Approximate values: calculated results with some random noise added.

For the migration barrier along [1 0 0] for Si migration by the vacancy mechanism in HfO2 (Pca21, polar orthorhombic, on Hf's site, paired with a vacancy of Hf, charge -4), the approximate hybrid DFT (HSE06) value is about 3.9 eV.
Next is substitutional Cl on the O site complexed with substitutional C on the O site in monoclinic Ga2O3, where approximate DFT (r2SCAN) puts the (+1/-1) CTL above the VBM at 2.1 eV.
For a system consisting of a missing O atom complexed with substitutional Ga on the Zr site in monoclinic O2Zr (P21/c), the approximate DFT (r2SCAN) lowest energy found relative to the nearest-neighbour configuration for defects 4.57 Å apart in charge state +1 is about 0.94 eV.
For C_Si at the a-Ti0.50(Si,Ge)0.50/Si0.5Ge0.5 contact (sample 17, plane 2, site 1, neighbours: 2 Ge, 2 Si), approximate r2SCAN (VASP, relaxed, cells: 4, k points: 1) gives the shift in the Schottky barrier for electrons as 0.06 eV.
Approximate r2SCAN (VASP, unrelaxed, k points: 4, spin orbit: False) predicts the shift in the Schottky barrier for electrons for the B dopant occupying Si site 4 in plane 2 of an amorphous Hf0.50Si0.50 contact to Si (2 Hf and 4 Si nearest neighbors, sample 3) to be 0.1 eV.
Based on approximate hybrid DFT (HSE06), the migration barrier for 3D percolation for interstitial Ag (Ag_{i}) diffusion in SeZn (singly positive) is estimated at about 0.25 eV.
Estimated interfacial segregation energy (Si bulk reference) for Ge on (001) Si with Sb substitution for either Ge or Si at the interface (1.69×10¹⁴ per cm²) (approximate DFT (r2SCAN)): 0.13 eV.
Here the complex binding energy for Si_{B} (q = +1) + Si_{B} (q = +1) → (Si_{B}-Si_{B}) (q = +2) (isolated defects minus complex) for substitutional Si on the B site complexed with substitutional Si on the B site in BN (F-43m) is given by approximate hybrid DFT (HSE06) as -0.6 eV.
The entry for Re(0001) on SiO2(001) (α-cristobalite structure) (remark: the interface didn't stay intact) records the approximate r2SCAN+rVV10 with HSE06 band edges electron barrier height as about 3.7 eV.
For a missing Zr atom complexed with substitutional Ti on the Zr site in monoclinic O2Zr (remark: the host may rearrange around Ti_Zr–v_Zr(0); Ti_Zr–v_Zr can rearrange into a lower defect; the host may rearrange around v_Zr(0); v_Zr can rearrange into a lower defect), the complex binding energy for neutral defects (isolated defects minus complex) expected from approximate hybrid DFT (HSE06) is about 0.4 eV.
